All values below are estimates from a machine-learned model of what the named method would give, not calculations or measurements. Some random noise has been added.

The table lists the surrogate r2SCAN interfacial segregation energy (energy at the preferred interface site, taking the semiconductor interior as zero) for an interface between Cr and SiGe(110) containing the Sc_i defect (remark: an idealized interface) as about -2.2 eV.
The surrogate r2SCAN number for the best-site segregation energy of an interface between CaAl2 and Si(001) containing Sb at a site normally held by Si (remark: an idealized interface) is -1.10 eV.
Turning to Sb occupying one Ge site at the boundary between Ge(001) and a film of ZrSi (FeB type) (remark: an idealized interface), the surrogate r2SCAN interfacial segregation energy amounts to about -1.1 eV.
Surrogate r2SCAN predicts the best-site segregation energy (interface minus semiconductor interior) for a single Bi atom replacing Si in the interfacial region of La/Si(001) (remark: an idealized interface) to be -2.1 eV.
Within surrogate r2SCAN, the dopant segregation energy (best interface site relative to the semiconductor interior, negative if the interface is preferred) for the Al_i defect at an interface site in the Er/Si(111) stack (remark: an idealized interface) comes to about -3.26 eV.
If you need the segregation energy for interstitial Mo at the boundary between Si(111) and a film of LaNi3 (remark: an idealized interface), surrogate r2SCAN gives -3.1 eV.
Surrogate r2SCAN predicts the segregation energy (negative when the best interface site is more stable than a site inside the semiconductor) for Se occupying one Ge site sitting between the TaSi2 (CrSi2 type) film and the Ge(111) surface (remark: an idealized interface) to be about -1.9 eV.
The surrogate r2SCAN data give the segregation energy (minimum dopant energy over interface sites minus its energy within the semiconductor) for B on the Ge sublattice at the interface of Y5Ge3 on Ge(111) (remark: an idealized interface) as -0.57 eV.
The interfacial dopant segregation energy for an interface between Os and Ge(110) containing one Zn atom in place of a host Ge atom (remark: an idealized interface), according to surrogate r2SCAN, is about -1.4 eV.
